Machine-learning estimates, not calculations

| crystal | theory | remark | result |
|---|---|---|---|
| CoAl(110) on Sr-ended SrVO3(001) (cubic perovskite structure) | estimated r²SCAN+rVV10 | this method has passed no lab check, and failed one on pairs that react | work of interfacial separation per unit area 1.1 J m-2 |
| Pd4Se (100) deposited on RbNdS2 (10-14) | estimated r²SCAN+rVV10 | this method failed a lab check: work of separation | interface separation energy 1.3 J m-2 |
| Zr3GeO8 (001) deposited on monoclinic HfZrO4 (001) [ferroelectric hafnia (100)] | estimated r²SCAN+rVV10 | - | interface separation energy 3.4 J m-2 |
| LaRh2 (110) deposited on FeCo (110) | estimated r²SCAN+rVV10 | - | interface separation energy 3.5 J m-2 |
| P213 PdGa(100) on P63/mmc Ti(0001) | estimated r²SCAN+rVV10 | - | interface separation energy 3.6 J m-2 |
| F-43m TbNiSb(110) on P21/c LaTaO4(001) | estimated r²SCAN+rVV10 | - | interface separation energy 1.1 J m-2 |
| Tc (10-11) deposited on Ba2ZnSb2 (010) | estimated r²SCAN+rVV10 | this method failed a lab check: work of separation | interface separation energy 1.7 J m-2 |
| LaPb3 (100) deposited on BaTe3 (001) | estimated r²SCAN+rVV10 | this method failed a lab check: work of separation | interface separation energy 1.2 J m-2 |
| TiGa3 (112) deposited on B6P (10-11) | estimated r²SCAN+rVV10 | this method failed a lab check: work of separation | interface separation energy 2.9 J m-2 |
| C2/c LiTa3O8(110) on Immm RbO(001) | estimated r²SCAN+rVV10 | - | interface separation energy 0.6 J m-2 |
| W5Si3 (100) deposited on ScPt (110) | estimated r²SCAN+rVV10 | - | interface separation energy 2.4 J m-2 |
| Cmcm Pd3S(111) on Cmmm Ta5B6(010) | estimated r²SCAN+rVV10 | - | interface separation energy 4.6 J m-2 |
| HfC (100) deposited on NiSi2 (111) | estimated r²SCAN+rVV10 | - | interface separation energy 2.5 J m-2 |
| Ni2In3 (10-10) deposited on δ-NbN (100) | estimated r²SCAN+rVV10 | - | interface separation energy 1.7 J m-2 |
| LaCrO3 (110) deposited on Sr3P2O8 (0001) | estimated r²SCAN+rVV10 | - | interface separation energy 1.2 J m-2 |
| Ta2C (0001) deposited on Nb3Au (110) | estimated r²SCAN+rVV10 | - | interface separation energy 5 J m-2 |
| Ge (100) deposited on KLaTe2 (01-12) | estimated r²SCAN+rVV10 | - | interface separation energy 0.9 J m-2 |
| Pm-3n Nb3Ge(111) on P-3m1 CaCd2P2(0001) | estimated r²SCAN+rVV10 | this method failed a lab check: work of separation | interface separation energy 2.6 J m-2 |
| Al (111)/In2O3 (110) (bixbyite structure) interface | estimated r²SCAN+rVV10 | this method failed a lab check: a work of adhesion's change between two substrates | work of interfacial separation per unit area 2 J m-2 |
| Ca (001)/PdCoO2 (01−12) (delafossite type) interface | estimated r²SCAN+rVV10 | this method has passed no lab check, and failed one on pairs that react | work of interfacial separation per unit area 2.5 J m-2 |
| P-3m1 HfTe2(0001) on Pm-3m TmAu(100) | estimated r²SCAN+rVV10 | - | interface separation energy 1.6 J m-2 |
| Ni (111) deposited on MgB4 (100) | estimated r²SCAN+rVV10 | this method failed a lab check: work of separation | interface separation energy 2.6 J m-2 |
| Fe3Al2Si4 (001) deposited on NbPd3 (112) | estimated r²SCAN+rVV10 | - | interface separation energy 3.8 J m-2 |
| Nb3Pt (100) deposited on BaF2 (111) | estimated r²SCAN+rVV10 | this method failed a lab check: work of separation | interface separation energy 1 J m-2 |